| crystal | space group | method | vibrational free energy at 200 K [meV atom⁻¹] |
|---|---|---|---|
| InBiAg₂Te₄ | Pmn2₁ | ML-r2SCAN+rVV10 | -32 |
| PdZr₂Ca₃BaO₁₀ | C2/m | ML-r2SCAN+rVV10 | 48 |
| Na₂KSbBr₆ | R3 | ML-r2SCAN+rVV10 | -21 |
| Ba₂CuB₂O₆ | C2/m | ML-DFT (r2SCAN) | 69 |
| Ti₃Sc₂Na₆Te₃SeO₂₃ | C222 | ML-DFT (r2SCAN) | 56 |
| ZnTlF₃ | Pm3̄m | ML-r2SCAN+U | 7 |
| CsRbS | P1 | ML-r2SCAN+rVV10 | -29 |
| Mn₂YSi₂ | I4/mmm | ML-DFT (r2SCAN) | 32 |